Estimated by a model fitted to DFT

| compound | method | work of separation W_sep [J m-2] |
|---|---|---|
| Pt(100) on a Ni3S2(10-11) substrate | estimated r2SCAN+rVV10 | 2.88 |
| LuMg(100) on a Zr2Ni(110) substrate | estimated r2SCAN+rVV10 | 2.95 |